Estimated by a model fitted to DFT

formula & symmetry & case & method & result \\
\hline
m-HfO2 & - & nearest-neighbour pair of Y substituting for Hf and interstitial Hf & ML-estimated HSE06 & binding energy for Y_Hf(-1) + Hf_i(+1) → Y_Hf–Hf_i(0) 0.59 eV \\
α-quartz SiO2 & - & C substituting for Si adjacent to an interstitial Cr atom & ML-HSE06 & stabilization energy of the pair in C_Si(0) + Cr_i(+1) → C_Si–Cr_i(+1) 1.08 eV \\
alpha-Al2O3 & - & Ag on Al's site next to Mg on Al's site & ML-predicted HSE06 & binding energy of the pair in charge state -2 -0.14 eV \\
Hf0.5Zr0.5O2 in hafnia's polar orthorhombic form, with Hf and Zr in alternate (001) planes & - & Cu on the Zr sublattice and a single Y atom replacing Zr on neighbouring sites & ML-HSE06 & binding energy of the complex formed via Cu_Zr(+1) + Y_Zr(-1) → Cu_Zr–Y_Zr(0) 0.92 eV \\
4H-SiC & - & B_Si-N_i complex & ML-HSE06 & neutral complex dissociation energy 2.94 eV \\
wurtzite AlN & - & Cl on N's site next to a vacancy of Al & ML-predicted HSE06 & complex binding energy, Cl_N(+2) + v_Al(0) → Cl_N–v_Al(+2) 2.37 eV \\
h-BN & P63/mmc & one S atom in place of a host N atom next to N occupying one B site & ML-estimated HSE06 & charge-conserving binding energy for N_B(0) + S_N(0) → N_B–S_N(0) 3.18 eV \\
diamond cubic Si & - & complex of the Cr_i defect and the Fe interstitial at nearest-neighbour separation & ML-predicted HSE06 & complex binding energy with E_F at the conduction band's bottom 0.56 eV \\